Neural-network predictions for real and hypothetical materials (not simulated directly)

ML-HSE gives HfSiSe4 (C2/m, No. 12) a predicted bandgap of 1.31 eV.
ML-r²SCAN predicts that Cs and Al on each other's sites in Cs2AlHF4 (P4/mmm, No. 123) (charge: 0) has an E_f (close antisite pair) of 5.13 eV.
ML-r²SCAN gives a dilute Mn solute in Co (Pm-3n, No. 223) an enthalpy of dissolution of the solute from its elemental form of 0.08 eV.
ML-r²SCAN gives α-Ga2O3(0001) with a ZrPt3 overlayer an interfacial energy γ of 0.62 J m-2.
ML-r²SCAN+rVV10 predicts that TaCN3 (Cmc21, No. 36) has a mh* of 1.00 mₑ.
ML-r²SCAN predicts that the (110) surface of PdPtAl2 (Fm-3m) has an E_vac − EF of 4.84 eV.
ML-GGA-PBEsol gives the (110) surface of HfMnSi2 (Immm) an E_vac − EF of 4.55 eV.
ML-HSE predicts that YMoP6N5(1-10) (P-1, No. 2) (from the bulk band edges) has a valence band maximum below the vacuum level of 5.11 eV.
ML-r²SCAN+rVV10, quasi-harmonic to first order predicts that Si3NiSnSe2O8 (P212121) has a r2SCAN-calculated average linear thermal expansivity at room temperature of 6.4 ppm/°C.
ML-r²SCAN gives CaP3Os2Pd2 (C2, No. 5) a plasma frequency of 2.64 eV.
ML-HSE06 + SOC gives an In0.5Al0.4375Ga0.0625As/In0.375Ga0.625As0.375P0.625 heterostructure, pseudomorphic on InP(001) (remark: this method failed a lab check) a conduction band offset Ec(In0.375Ga0.625As0.375P0.625) − Ec(In0.5Al0.4375Ga0.0625As) of -0.10 eV.
ML-r²SCAN predicts that Sc3CrC2N2 (P63/mmc, No. 194) has a modulus of elasticity in shear of 154 GPa.
ML-r²SCAN predicts that the (101) surface of TaRh15Sb4 (P4/mmm) has an adsorption energy of HCOO calculated with the r²SCAN functional of -2.22 eV.
ML-r²SCAN predicts that Be-doped W at 550 K has a free energy of grain boundary segregation of -1.86 eV.
ML-r²SCAN+rVV10 predicts that amorphous Mo84Al16 oxide (remark: a learned potential made the glass) has a density ρ of 4.40 g/cm³.
ML-HSE gives TiNbAsO6(010) (P-1, No. 2) (from the bulk band edges) a valence band maximum below the vacuum level of 8.07 eV.
ML-r²SCAN gives Zn and Au on each other's sites in Sr6Au2Zn (Fmmm) (charge: 0) an E_f (close antisite pair) of 0.02 eV.
ML-r²SCAN+rVV10 predicts that ZnGa2O4(100) (Fd-3m) deposited on Zr5Si3(10-10) (P63/mcm) (remark: this method failed a lab check) has an ideal work of separation of 4.11 J m-2.
ML-r²SCAN+rVV10 with HSE06 band edges predicts that Ag(001) on PbWO4(101) (scheelite structure) has a barrier height ΦBn of 1.78 eV.
ML-HSE06 + SOC gives AlAs0.3125Sb0.6875/AlSb on ZnTe(001) (remark: this method failed a lab check) a valence band offset Ev(AlAs0.3125Sb0.6875) − Ev(AlSb) of -0.19 eV.
ML-r²SCAN gives SiGe(110) with a V overlayer an interfacial energy γ of 0.22 J m-2.
ML-r²SCAN gives amorphous Hf42Si34C24 oxide (remark: a learned potential made the glass) a low-frequency dielectric constant of 8.5.
ML-r²SCAN gives BaRhSi3 (I4mm, No. 107) a modulus of elasticity in shear of 50 GPa.
ML-GGA-PBEsol gives Sc3InO (Pm-3m, No. 221) a bulk elastic modulus of 108 GPa.
ML-r²SCAN+rVV10 with HSE06 band edges predicts that Ag(111) on YAlO3(100) (orthorhombic perovskite structure) has a barrier height ΦBn of 3.37 eV.
ML-r²SCAN gives ScZn3Ge (Cmcm, No. 63) a plasma frequency of 4.43 eV.
ML-HSE06 + SOC predicts that a Ge0.65625Si0.34375/AlAs heterostructure, pseudomorphic on Ge(001) (remark: this method failed a lab check) has a conduction band offset Ec(AlAs) − Ec(Si0.34375Ge0.65625) of 0.09 eV.
ML-r²SCAN with HSE06 band edges predicts that Ta3Sb on CdTe(001) (remark: this method failed a lab check) has a barrier height ΦBn of 0.53 eV.
ML-r²SCAN gives Os and Al on each other's sites in Os2GaAl3 (C2, No. 5) (charge: 0) an E_f (close antisite pair) of 3.15 eV.
ML-r²SCAN+rVV10 with HSE06 band edges gives the NiSi2(111) (Fm-3m)/KH(100) (Fm-3m) interface (remark: this method failed a lab check) a barrier height ΦBn of 1.40 eV.
ML-r²SCAN+U gives TlMoReO7 (Cmc21, No. 36) a CBM effective mass of 3.3 mₑ.
ML-r²SCAN predicts that Fe57B16P27 glass (at.%) (remark: a learned potential made the glass) has a density ρ of 6.35 g/cm³.